Surrogate-model predictions

ML-HSE06 hybrid DFT predicts that La on Hf's site next to a vacancy of Hf in HfO2 (Pca21) has a complex binding energy (neutral pair from neutral constituents, positive if bound) of 1.28 eV.

ML-estimated HSE06 hybrid DFT gives S on N's site next to interstitial Co in wurtzite AlN (P63mc) a complex binding energy (neutral pair from neutral constituents, positive if bound) of 1.1 eV.

estimated HSE06 hybrid DFT gives Be on Si's site next to Li on Si's site in beta-Si3N4 (P63/m) a complex binding energy ($\mathrm{Be_{Si}}^{×}$ + $\mathrm{Li_{Si}}^{×}$ ⇌ ($\mathrm{Be_{Si}}$–$\mathrm{Li_{Si}}$)$^{×}$, positive if bound) of 1.43 eV.

surrogate HSE06 hybrid DFT predicts that the Ca–O complex ($\mathrm{Ca_{Al}}$–$\mathrm{O_{i}}$) in alpha-aluminum oxide (R$\bar{3}$c) has a complex binding energy ($\mathrm{Ca_{Al}}^{×}$ + $\mathrm{O_{i}}^{•}$ ⇌ ($\mathrm{Ca_{Al}}$–$\mathrm{O_{i}}$)$^{•}$, positive if bound) of 1.24 eV.

ML-HSE06 hybrid DFT predicts that the F–Ni complex ($\mathrm{F_{i}}$–$\mathrm{Ni_{i}}$) in 4H-silicon carbide has a complex binding energy ($\mathrm{F_{i}}^{•}$ + $\mathrm{Ni_{i}}^{×}$ ⇌ ($\mathrm{F_{i}}$–$\mathrm{Ni_{i}}$)$^{•}$, positive if bound) of 1.22 eV.

surrogate HSE06 hybrid DFT gives the P–Fe complex ($\mathrm{P_{Si}}$–$\mathrm{Fe_{i}}$) in diamond cubic silicon (Fd$\bar{3}$m) a complex binding energy (Fermi level in the middle of the gap, positive if bound) of -0.18 eV.

ML-predicted HSE06 hybrid DFT gives the C–N complex ($\mathrm{C_{Zr}}$–$\mathrm{N_{O}}$) in ordered Hf$_{0.5}$Zr$_{0.5}$O$_2$ (Pc) (ordered alloy) a complex binding energy ($\mathrm{C_{Zr}}^{×}$ + $\mathrm{N_{O}}^{•••}$ ⇌ ($\mathrm{C_{Zr}}$–$\mathrm{N_{O}}$)$^{•••}$, positive if bound) of 3.04 eV.

ML-HSE06 hybrid DFT predicts that the H–Li complex ($\mathrm{H_{i}}$–$\mathrm{Li_{i}}$) in cubic cadmium telluride has a complex binding energy ($\mathrm{H_{i}}$′ + $\mathrm{Li_{i}}^{•}$ ⇌ ($\mathrm{H_{i}}$–$\mathrm{Li_{i}}$)$^{×}$, positive if bound) of 0.71 eV.